Estimates, from a fitted model

For each compound: ML-estimated band gap [eV]; ML-estimated Debye temperature [kelvin]; ML-estimated energy of formation [eV atom⁻¹]; ML-estimated atomic volume Ω [Å³ per atom]
In0.1Al0.9As 2.22 366 -0.55 23.1
TlAsS3 2.00 168 -0.20 25.0
Ce2VNiO6 0.87 419 -3.0 11.87
Bi0.3Te0.7 0.17 161 -0.12 33.7
Sc1.92Fe0.08O3 4.25 667 -3.8 11.92
Hg9As5Cl6 1.71 135 -0.43 25.9
Nd0.0015AlLu0.9985O3 7.98 581 -3.7 9.95
Ba1.8Cr1.2O4 1.16 348 -2.8 15.29